## P-6m2 WC(11-20) on P6422 TaSi2(0001)
ML-r²SCAN+rVV10 results
remark: this method failed a lab check
work of separation: 4.77 J/m²

## amorphous Dy0.8Zr0.2O1.6 on SiGe
ML-r²SCAN with hybrid band edges results
remark: a learned potential made the glass; this method failed a lab check; 4f levels left out
electron barrier: 1.98 eV

## RhPtSe₄ (001) (space group P2/m)
ML-r2SCAN results
surface energy: 0.25 J/m²

## cation-ordered wurtzite WZn₃N₄, Mn-on-Zn substitution (Mn_Zn)
ML-r²SCAN with HSE06 band edges results
remark: further charges may be stable
transition level above valence band (0/-1): 3.60 eV